Source of all values: a machine-learned model estimating the named method's output, not calculations or measurements. Some random noise has been added.

With surrogate HSE06, the interstitial trapping energy for a vacancy decorated with four Mg on adjacent substitutional sites in α-Ge after capturing the Cl interstitial (remark: all defects neutral) is 5.77 eV.
We consider Mg on Ge's site next to Re on Ge's site in diamond-cubic Ge (Fd-3m), for which the surrogate HSE06 binding energy (neutral defects, isolated defects minus complex) is about 1.2 eV.
The surrogate HSE06 result for the binding energy (positive if they attract) (between neutral defects) of the silver-fluorine pair (Agᵢ–F_Si) in diamond cubic elemental silicon (Fd3̄m, No. 227) is 2.53 eV.
If you need the Eb (neutral defects, positive means attraction) for the N–Zn complex (N_i–Zn_i) in silicon, surrogate HSE06 gives 2.19 eV.
Based on surrogate HSE06, the pairing energy (neutral pair from neutral constituents, > 0 is attractive) for Se on Ge's site next to interstitial Pd in zinc-blende SiGe (F-43m, an ordered alloy) is estimated at 1.19 eV.
The binding energy E_b for neutral pair from neutral constituents (positive = bound) that surrogate HSE06 assigns to the Hf(Ge)–Ag(i) complex in zinc-blende SiGe (#216, an ordered alloy) is 2.3 eV.
In the case of a substitutional magnesium dopant complexed with a substitutional fluorine dopant (Mg<sub>Si</sub>–F<sub>Si</sub>) in diamond cubic Si, the binding energy of the complex (neutral pair from neutral constituents, > 0 is attractive) from surrogate HSE06 is about 3.13 eV.
Result for the Ni interstitial held at a vacancy whose nearest neighbours include two Sn in diamond-cubic germanium, surrogate HSE06 level, interstitial binding energy (relative to the existing neutral cluster and a distant neutral interstitial, positive if bound): about 2.5 eV.
Property: trapping energy (energy released when the neutral cluster binds one more neutral interstitial); system: the complex formed when interstitial Cl joins a vacancy decorated with three S on adjacent substitutional sites in diamond cubic Si (Fd-3m); surrogate HSE06 value: about 4.01 eV.
At the surrogate HSE06 level, the E_b for neutral pair from neutral constituents (isolated defects minus complex) for a defect pair of a substitutional C impurity at the Ge site and the Mn interstitial (C_Ge–Mn_i) in zincblende Si0.5Ge0.5 (ordered alloy) is about 0.7 eV.
Note that the surrogate HSE06 pair binding energy for neutral pair from neutral constituents (energy cost of separating the pair) for the ruthenium–rhenium complex (Ru$_\text{i}$–Re$_\text{Si}$) in zinc-blende Si$_{0.5}$Ge$_{0.5}$ (chemically ordered alloy) is 1.65 eV.
For the binding energy E$_{b}$ (isolated defects minus complex) for neutral pair from neutral constituents for the Al–Mn complex (Al$_{\mathrm{i}}$–Mn$_{\mathrm{i}}$) in Ge, the surrogate HSE06 value is 2.05 eV.
In the surrogate HSE06 description of the S interstitial held at a vacancy with four As on neighbouring lattice sites in diamond cubic Si (Fd-3m), the trapping energy (energy released when the neutral cluster binds one more neutral interstitial) is about 1.1 eV.
